Predictions of a model fitted to DFT for known or invented materials (not calculations):

Calculations on Ta3SeI7 [P3m1, trigonal] with ML-HSE06+D3 yield an estimated band gap of 1.31 eV.

With ML-rev-vdW-DF2, we obtain for Ir4CF12 [I23, cubic] a heat of formation of -1.44 eV/atom.

With ML-r²SCAN, we obtain for La2FSc6 [P-3m1, trigonal] a Drude plasma energy ħΩ_p of 1.98 eV.

With ML-r2SCAN+rVV10, we obtain for a stack of two PbAs2Se4 monolayers (remark: this method failed a lab check) an energy per unit area required to separate the layers of 0.323 J m⁻².

With ML-r2SCAN with HSE06 band edges, we obtain for Li at the Cd position (LiCd) in AgCd2AlS4 [I-42m, tetragonal] (remark: further charges may be stable) a (−/0) defect level above the top of the valence band of 0.47 eV.

Calculations on bcc molybdenum(110) on an antifluorite magnesium silicide (110) substrate, lattice match 2 with ML-r2SCAN+rVV10 with HSE06 band edges (remark: this method failed a lab check) yield a barrier height Φ_Bn of -0.03 eV.

Calculations on Si at the B position (SiB) in Sr2CaBN3 [P4/mmm, tetragonal] with ML-r2SCAN with HSE06 band edges (remark: further charges may be stable) yield a (−/0) defect level above the top of the valence band of 0.46 eV.

Calculations on monolayer MoSi2N4 on Tl(0001) with ML-r2SCAN+rVV10 yield a W_ad (unrelaxed) of 0.33 J m⁻².

Calculations on BaScCuO3 [Cmcm, orthorhombic] with ML-r2SCAN+rVV10, quasi-harmonic to first order yield an average linear CTE at 300 K (r2SCAN) of 9.8 ×10⁻⁶ K⁻¹.

With ML-r²SCAN, we obtain for Mn2Zn3Fe13Pt [P-1, triclinic] an estimated band gap of 0.00 eV.

With ML-r2SCAN with HSE06 band edges, we obtain for Mg at the Cu position (MgCu) in YCuO2 [R-3m, rhombohedral] (in the growth that favours it most) (remark: further charges may be stable) an E_form (E_F at midgap) of 2.92 eV.

Calculations on germanium monosulfide monolayer supported on platinum(110) with ML-r2SCAN+rVV10 with HSE06 band edges (remark: this method failed a lab check) yield a barrier height Φ_Bn of 1.02 eV.

With ML-r²SCAN, we obtain for the dilute limit of Al doping in face-centered cubic platinum a solution energy relative to the elemental solute of -2.96 eV.

Calculations on LuFeO3 [Pnma, orthorhombic] with ML-HSE yield a high-frequency dielectric constant ε_∞ of 5.03.

With ML-r2SCAN+rVV10 with HSE06 band edges, we obtain for C2/c BeP2(11-1) on C2/c CaGa4O7(110) a valence band offset of BeP2 with respect to CaGa4O7 of 3.21 eV.

With an ML model of a dielectric-dependent hybrid+SOC, we obtain for the junction between Ba0.5Pb0.5TiO3 and Ba0.5Ca0.5ZrO3, strained to SrSnO3 (001) (remark: this method failed a lab check) a conduction band offset of Ba0.5Ca0.5ZrO3 with respect to Ba0.5Pb0.5TiO3 of 1.73 eV.